These calculated values have been blurred a little, so none is exact.

The approximate HSE06 value of the binding energy Eb for neutral defects (positive means attraction) for Ge_Si-Al_Si in c-Si is 0.37 eV.
The short answer is that the approximate r2SCAN grain-boundary segregation free energy ΔG_seg for a solid solution of sodium in nickel at a temperature of 700 K is -1.08 eV.
Going by approximate r²SCAN (Ansatz, unrelaxed, k points: 4), the change in electron Schottky barrier height for the Ga impurity occupying Si site 2 in atomic plane 2 of an amorphous Ti0.50(Si,Ge)0.50 contact to Si0.5Ge0.5 (sample 2, neighbouring atoms: 1 Ti, 2 Ge and 2 Si) should be 0.1 eV.
When Cu migration by the vacancy mechanism in Mo (Im-3m, bcc, on Mo's site, paired with a vacancy of Mo) is treated with approximate r2SCAN, the activation energy for diffusion is 4.41 eV.
With exchange and correlation described by approximate r2SCAN, the grain-boundary segregation free energy ΔG_seg for the S impurity in HCP Co at T = 700 K is 0.04 eV.
Approximate HSE06 binding energy Eb for neutral defects (positive means attraction) for Vac_P-S_P in zinc-blende GaP (remark: the host may rearrange around S_P–v_P(0); S_P–v_P can rearrange into a lower defect; v_P can rearrange into a lower defect): 1.46 eV.
Property: binding energy Eb for neutral defects (positive means attraction); system: Vac_Zr-Ti_Zr in m-ZrO2 (remark: the host may rearrange around Ti_Zr–v_Zr(0); Ti_Zr–v_Zr can rearrange into a lower defect; the host may rearrange around v_Zr(0); v_Zr can rearrange into a lower defect); approximate HSE06 value: about 0.46 eV.
